Please note that all values here are machine-learned estimates of the indicated method's results, not actual calculations or measurements. Some random noise has been added.

For the As_O substitutional defect as a nearest neighbour of W at an interstitial site in LaAlO3 (R-3c), ML-predicted HSE06 gives the defect-pair binding energy (all species neutral, positive for attraction) as 5.2 eV.
ML-predicted r2SCAN puts the relaxed work of adhesion for an interface holding Ti at 1/3 monolayer coverage between Pd(001) and corundum-type Al2O3(11-20) (remark: not checked against measurements) at 0.9 J/m2.
At the ML-predicted r2SCAN level, the minimum segregation energy (interface minus semiconductor interior, at the most favourable site) for one As atom in place of a host Si atom at the plane of contact between amorphous Zr0.7La0.3O1.85 and Si(001) (remark: an idealized interface; a learned potential made the glass) is -1.0 eV.
Modelling an interface holding S at a coverage of 1/2 ML between Rh(111) and rutile-type TiO2(101) (remark: not checked against measurements) with ML-predicted r2SCAN, one finds that the work of separation (relaxed separated slabs minus the joined interface, per unit area, with the impurity on its preferred side) is 0.06 J/m2.
The relaxed separation work (lower of the values for leaving the impurity on the film or on the substrate) for an interface holding H at a coverage of 1/3 ML between Ir(111) and CaSnO3(001) (orthorhombic perovskite structure) (remark: not checked against measurements), according to ML-predicted r2SCAN, is 0.84 J/m².
Property: pairwise binding energy; system: a complex of interstitial Nb and the P-on-C substitution at nearest-neighbour separation in 4H-SiC (remark: all defects neutral); ML-predicted HSE06 value: 1.3 eV.
Result for the Zr_i defect next to a single In atom replacing Ge in SiGe (F-43m) (remark: all defects neutral), ML-predicted HSE06 level, pair binding energy: 1.9 eV.
In this work, the attachment energy (one extra neutral interstitial joining a neutral cluster, positive if bound) for Zn at an interstitial site trapped by a single Bi4V defect in silicon at the ML-predicted HSE06 level is 1.6 eV.
Applied to the Ga_Si substitutional defect at the interface that Si(001) forms with amorphous Al0.6Si0.4O1.7 (remark: an idealized interface; a learned potential made the glass), ML-predicted r2SCAN gives the interfacial dopant segregation energy as 0.46 eV.
The ML-predicted r2SCAN value of the segregation energy for an interstitial Ag atom at the interface of amorphous Al2Ti2O7 on Si(001) (remark: an idealized interface; a learned potential made the glass) is -1.35 eV.
Note that the ML-predicted HSE06 complex binding energy (sum of the two neutral formation energies minus that of the neutral pair) for zinc-blende GaSb with Pd occupying one Ga site sitting right next to O substituting for Sb is about 0.32 eV.
